Estimated by a model fitted to DFT

## wurtzite AlN (P63mc), nearest-neighbor pair of a Be atom at an interstitial site and S on the N site
ML-estimated HSE06 results
remark: shallow levels aren't counted
transition level above valence band (+3/+1): 3.07 eV

## m-ZrO2, nearest-neighbor pair of the O vacancy and a Fe atom occupying a Zr site
ML-estimated HSE06 results
remark: shallow levels aren't counted
energy of the +2/+1 transition above the valence band top: 0.87 eV

## β-Ga2O3 (C2/m), nearest-neighbour pair of one In atom in place of a host Ga atom and substitutional Li on the Ga site
ML-estimated HSE06 results
remark: shallow levels aren't counted
ε(0/-1) referenced to the valence band edge: 1.36 eV

## HfZrO4 (Pc), substitutional La on the Zr site immediately neighbouring Ca on the Hf sublattice, an ordered alloy
surrogate HSE06 results
remark: shallow levels aren't counted
-1/-3 level relative to the VBM: 1.45 eV